{"formula": "Rb₉Ba₂Sr₆U₃Sb₄Te₂₆", "sg": "P1̄, no. 2", "xc": "ML-r2SCAN+rVV10", "estimated Eg [eV]": 0.66}
{"formula": "TiO₂ (100) (P4₂/mnm) covered by Ac (100) (Fm3̄m)", "xc": "ML-r2SCAN+rVV10", "remark": "this method failed a lab check", "work of separation [J/m^2]": 2.04}
{"formula": "K₂PaSiTe₄Se", "sg": "R3̄, no. 148", "xc": "ML-HSE06 hybrid DFT", "high-frequency dielectric constant": 5.66}
{"formula": "Ga₂Te₂S", "sg": "Imm2, no. 44", "case": "(112)-oriented surface", "xc": "ML-RPBE", "Cl adsorption energy (RPBE) [eV]": -0.13}
{"formula": "Mg₅O₈", "sg": "R3̄m, no. 166", "case": "T/K = 300", "xc": "ML-r2SCAN+U", "lattice thermal conductivity without isotope scattering [W m-1 K-1]": 15.2}
{"formula": "Ba₃MoGe₂O₉", "sg": "C2/m, no. 12", "xc": "ML-r2SCAN+U", "ΔEf [eV per atom]": -2.57}
{"formula": "Y₆CoS₅", "sg": "C2/m, no. 12", "xc": "ML-r2SCAN+rVV10", "estimated Eg [eV]": 0.00}
{"formula": "Cd2GeSiAs4", "sg": "I-4", "case": "Tb on Cd's site", "xc": "ML-HSE06 hybrid DFT", "remark": "further charges may be stable; 4f levels left out", "trap level Et − Ev (+/0) [eV]": 0.99}
{"formula": "Ti₁₁Ge₁₀", "sg": "I4/mmm, no. 139", "case": "one germanium and one titanium atom with their lattice sites swapped, charge: 0", "xc": "ML-r2SCAN meta-GGA", "energy cost of swapping two nearby atoms [eV]": 2.61}
{"formula": "SrCa(CO3)2", "sg": "R-3", "case": "(0001) surface", "xc": "ML-r2SCAN meta-GGA", "ionization potential (IP) [eV]": 5.68}
{"formula": "BaLaAgS₂Se", "sg": "Cmcm, no. 63", "xc": "ML-r2SCAN+rVV10", "hole effective mass mp* [m0]": 1.14}
{"formula": "crystalline VAlC₂ on top of Al₂O₃", "xc": "ML-r2SCAN meta-GGA", "remark": "a learned potential made the glass; this method failed a lab check", "effective work function [eV]": 3.68}